Within ML-r2SCAN+rVV10 with HSE06 band edges, Fm3̄m NiSi₂ (111) deposited on P6₃/mmc SrAgP (0001) (remark: this method failed a lab check) is found to have an electron barrier height of 1.01 eV.
Within ML-r2SCAN+rVV10 with HSE06 band edges, Fm-3m Al(100) on I41/a ZrGeO4(001) (remark: this method failed a lab check) is found to have an electron barrier height of 0.86 eV.
Within ML-r2SCAN+rVV10 with HSE06 band edges, Pm-3m NiAl(111) on Cmce P(010) (remark: this method failed a lab check) is found to have an electron barrier height of 0.26 eV.
Within ML-r2SCAN+rVV10 with HSE06 band edges, P6̄m2 NbN (101̄0) deposited on Fm3̄m K₂S (111) (remark: this method failed a lab check) is found to have an electron barrier height of 2.90 eV.
P4/mmm BaNb₄O₆ (001) deposited on P3̄m1 Ge₂Sb₂Te₅ (0001) was studied in ML-r2SCAN+rVV10 with HSE06 band edges (remark: this method failed a lab check), where its electron barrier height equals -0.24 eV.
P6/mmm TaB2(10-11) on I4mm BaSrTi2O6(100) [perovskite (110)], fit 3 was studied in ML-r2SCAN+rVV10 with HSE06 band edges (remark: this method failed a lab check), where its electron barrier height equals 0.08 eV.
Within ML-r2SCAN+rVV10 with HSE06 band edges, Pnma Cr₃C₂ (001) deposited on F4̄3m BAs (111)B, coincidence cell 3 (remark: this method failed a lab check) is found to have an electron barrier height of 1.24 eV.
Within ML-r2SCAN+rVV10 with HSE06 band edges, Pm-3m ScPt(110) on Cm AlGa3N4(010) [wurtzite (11-20)] (remark: this method failed a lab check) is found to have an electron barrier height of 1.46 eV.
Within ML-r2SCAN+rVV10 with HSE06 band edges, Pnma PdSi (011) deposited on R3̄m Sb₂Te₃ (0001) (remark: this method failed a lab check) is found to have an electron barrier height of -0.25 eV.
I4/mmm Gd₂BiO₂ (101) deposited on P6₃/mmc GaS (0001) was studied in ML-r2SCAN+rVV10 with HSE06 band edges (remark: this method failed a lab check; 4f levels left out), where its electron barrier height equals 0.29 eV.
Fm-3m ScS(100) on Pnma BaSi2O5(100) was studied in ML-r2SCAN+rVV10 with HSE06 band edges (remark: this method failed a lab check), where its electron barrier height equals 1.68 eV.
Within ML-r2SCAN+rVV10 with HSE06 band edges, Pm-3m LaPb3(110) on P4mm BaTiO3(100) (remark: this method failed a lab check) is found to have an electron barrier height of 0.02 eV.